Predictions of a model fitted to DFT for known or invented materials

Calculations on tetragonal ordered Zr0.8Ti0.2Rh (P4/mmm) with ML-r2SCAN meta-GGA yield a formation energy of -0.78 eV/atom. With ML-r2SCAN meta-GGA, we obtain for a (0001)-oriented surface of rhombohedral Fe53Rh (R32) an adsorption energy of O by r2SCAN of -1.18 eV.